Properties predicted by machine learning (not simulated directly).

[ML-r2SCAN] NdCaNi4H7 (I-4m2, No. 119): interband ε2 (3 eV) = 7.09
[ML-r2SCAN+rVV10] SrCaNiSi (R3m, No. 160): interband ε2 (3 eV) = 3.75
[ML-r2SCAN] HfAgInPd (Pmmm, No. 47): interband ε2 (3 eV) = 11.4
[ML-r2SCAN] Sr2Fe2GaSi (P4mm, No. 99): interband ε2 (3 eV) = 8.8
[ML-r2SCAN] Mn4Ag (I4/mmm, No. 139): interband ε2 (3 eV) = 13.0
[ML-r2SCAN] ScMg3Rh2 (Fd-3m, No. 227): interband ε2 (3 eV) = 13.0
[ML-r2SCAN] V5C2 (C2/c, No. 15): interband ε2 (3 eV) = 19.7
[ML-r2SCAN] ZrRh2Zn3 (Cmcm, No. 63): interband ε2 (3 eV) = 13.7
[ML-r2SCAN] Hf3TiV16In3Bi9 (P4/mmm, No. 123): interband ε2 (3 eV) = 18.9
[ML-r2SCAN] VWRhIr (I-4m2, No. 119): interband ε2 (3 eV) = 27.1
[ML-r2SCAN] Ba2Ag3Cu4As (P-4m2, No. 115): interband ε2 (3 eV) = 8.3
[ML-r2SCAN+rVV10] Y3SiGe2Te12P6 (Pmm2): interband ε2 (3 eV) = 15.2
[ML-r2SCAN] FeCo3Ga4 (P4/mmm): interband ε2 (3 eV) = 11.0
[ML-r2SCAN] InAlGe3 (I4mm, No. 107): interband ε2 (3 eV) = 24.5
[ML-r2SCAN] Rh4Zn3Sn (I4/mmm): interband ε2 (3 eV) = 11.7
[ML-r2SCAN] BaYAl2Si2 (P-3m1): interband ε2 (3 eV) = 13.3